These calculated values have been blurred a little, so none is exact

approximate DFT (r2SCAN) gives the Cl–vacancy pair moving on the O sublattice in MgO (#225) (rock-salt, charge state +1) (remark: At the highest saddle the closed shell isn't the lowest electronic state) a migration barrier for 3D diffusion of 4.89 eV. approximate DFT (r2SCAN) gives Zn migration by the vacancy mechanism in Rh (Fm-3m) (fcc, on Rh's site, paired with a vacancy of Rh) a migration barrier for 3D diffusion of 1.73 eV. approximate DFT (r2SCAN) gives Br migration by the interstitial mechanism in GaN (P63mc) (wurtzite, charge +1) (remark: In r2SCAN a form with the displaced host atom further from the guest, or the host further rearranged, lies up to 0.2 eV below the lowest compact form) a migration barrier within the (0 0 1) plane of 0.85 eV. approximate hybrid DFT (HSE06) predicts that the Sn–vacancy pair moving on the Zn sublattice in ZnO (#186) (wurtzite, charge state 0) has a migration barrier within the (0 0 1) plane of 1.71 eV. approximate DFT (r2SCAN) predicts that S migration by the interstitial mechanism in La2O3 (P-3m1) (hexagonal, charge -2) (remark: In r2SCAN a form with the displaced host atom further from the guest, or the host further rearranged, lies up to 1.2 eV below the lowest compact form; The lowest form's or the saddle's largest moves, in the smaller cell and then in HSE06, add up to over 0.8 Å, so HSE06's value is less sure) has a migration barrier within the (0 0 1) plane of 1.08 eV. approximate hybrid DFT (HSE06) predicts that Mg migration by the interstitial mechanism in TiO2 (P42/mnm) (rutile, charge +2) has a [0 0 1] migration barrier of 0.67 eV. approximate hybrid DFT (HSE06) gives Cu hopping between interstitial positions in GeO2 (#152) (α-quartz, charge state +2, unpaired electrons: 1) a [0 0 1] migration barrier of 0.12 eV. approximate hybrid DFT (HSE06) predicts that Mg hopping between interstitial positions in Y2O3 (#206) (bixbyite, charge state +2) has a migration barrier for 3D diffusion of 1.29 eV. approximate DFT (r2SCAN) predicts that C hopping between interstitial positions in NiSi2 (#225) (fluorite-type) has a migration barrier for 3D diffusion of 0.37 eV. approximate DFT (r2SCAN) gives the Ni–vacancy pair moving on the Zr sublattice in ZrN (#225) (rock-salt) a migration barrier for 3D diffusion of 2.93 eV. approximate hybrid DFT (HSE06) predicts that Sn hopping between interstitial positions in Cu2O (#224) (cuprite, charge state +2) has a migration barrier for 3D diffusion of 0.94 eV. approximate DFT (r2SCAN) predicts that the In–vacancy pair moving on the Al sublattice in Al (#225) (fcc) has a migration barrier for 3D diffusion of 0.87 eV.